ML estimates (not first-principles results)

At the ML-r2SCAN level, Zr4GeC2Li in P-6m2 shows a σ_abs/V for a small spherical nanoparticle in water at λ = 400–700 nm of 17.7 μm²/μm³.
According to ML-r2SCAN, Ir2MnIn7 in No. 115 has a σ_abs/V for a small spherical nanoparticle in water at λ = 400–700 nm of 14.1 μm²/μm³.
According to ML-r2SCAN, V2Pd9Al in No. 44 has a σ_abs/V for a small spherical nanoparticle in water at λ = 400–700 nm of 11.0 μm²/μm³.
According to ML-r2SCAN, Sc3MgPt4 in No. 99 has a σ_abs/V for a small spherical nanoparticle in water at λ = 400–700 nm of 31.0 μm²/μm³.
At the ML-r2SCAN level, VMgAl6 in No. 25 shows a σ_abs/V for a small spherical nanoparticle in water at λ = 400–700 nm of 7.94 μm²/μm³.
At the ML-r2SCAN level, Mo2Ni6Pt in Fmmm shows a σ_abs/V for a small spherical nanoparticle in water at λ = 400–700 nm of 7.87 μm²/μm³.
At the ML-r2SCAN+rVV10 level, Ir2MoO7 in No. 14 shows a σ_abs/V for a small spherical nanoparticle in water at λ = 400–700 nm of 15.6 μm²/μm³.
At the ML-r2SCAN level, CaRhNiP2 in No. 119 shows a σ_abs/V for a small spherical nanoparticle in water at λ = 400–700 nm of 19.5 μm²/μm³.
At the ML-r2SCAN level, Ta9In9Pd4Pt2 in No. 189 shows a σ_abs/V for a small spherical nanoparticle in water at λ = 400–700 nm of 13.0 μm²/μm³.
According to ML-r2SCAN, Y2ScAg2In3 in Amm2 has a σ_abs/V for a small spherical nanoparticle in water at λ = 400–700 nm of 18.6 μm²/μm³.
At the ML-r2SCAN level, HfCu5Au6 in Immm shows a σ_abs/V for a small spherical nanoparticle in water at λ = 400–700 nm of 17.8 μm²/μm³.
According to ML-r2SCAN, Sr3Mg3GaCoAg3 in No. 62 has a σ_abs/V for a small spherical nanoparticle in water at λ = 400–700 nm of 27.4 μm²/μm³.